Estimates, from a fitted model

# ML-estimated linear thermal expansion coefficient [×10⁻⁶ K⁻¹]
Y3HBr10: 27.4
LaSi3C2: 7.4
AuPb: 18.0
BaGa4O7: 7.0
TbPd2F2C (#139): 12.5
Cl7TiZr (#221): 20.8
Tb2V2CoO9: 7.1
Na0.99Fe0.56Ni0.44O2: 11.0